amorphous Si55Nb45 oxide was studied in ML-r2SCAN with HSE06's shift (remark: a learned potential made the glass; this method failed a lab check), where its estimated Tauc band gap equals 4.62 eV.
an AgNbO$_3$/Ba$_{0.5}$Sr$_{0.5}$Zr$_{0.75}$Sn$_{0.25}$O$_3$ heterostructure on LaInO$_3$(001) was studied in an ML model of a dielectric-dependent hybrid+SOC (remark: this method failed a lab check), where its valence-band edge of AgNbO$_3$ above that of Ba$_{0.5}$Sr$_{0.5}$Zr$_{0.75}$Sn$_{0.25}$O$_3$ equals 1.19 eV.
ScGe deposited on InGaAs$_2$ (110) was studied in ML-r2SCAN with HSE06 band edges (remark: this method failed a lab check), where its electron injection barrier equals -0.22 eV.
Within ML-r2SCAN+rVV10, the (001) surface plane of H$_{39}$C$_{25}$N$_3$O$_3$ in P$\bar{1}$ is found to have a surface energy of 0.12 J/m2.
Mo$_2$TiCl$_8$ (molybdenum titanium chloride) in P2$_1$/c was studied in ML-r2SCAN+U+rVV10, where its rigidity modulus equals 8.9 GPa.
Ba2SrZr2O7 in R3 was studied in ML-r²SCAN, where its ε(0) equals 41.8.
La$_2$CrN$_2$ (lanthanum chromium nitride) in I4/mmm was studied in ML-HSE06, where its estimated bandgap energy equals 0.00 eV.
Within ML-r2SCAN+rVV10, the IrTe$_2$–ML PdS$_2$ interface is found to have an unrelaxed interfacial cleavage energy of 0.31 J/m2.
Within ML-r2SCAN+rVV10, GeAs$_2$Te$_4$ in Cmcm is found to have a plasma frequency ω$_p$ of 0.91 eV.
HfW7 in Im-3m was studied in ML-PBEsol+SOC, where its ρ(300 K) equals 6.1 μΩ cm.
The (110) surface plane of CaBiTe$_3$ (calcium bismuth telluride) in Pm$\bar{3}$m was studied in ML-r2SCAN+rVV10, where its surface energy equals 0.27 J/m2.
Within ML-r2SCAN+rVV10, SiS$_2$ (010) [Ibam] on WSi$_2$ (101) [I4/mmm] (remark: this method failed a lab check) is found to have a work of separation W$_{sep}$ of 0.27 J/m2.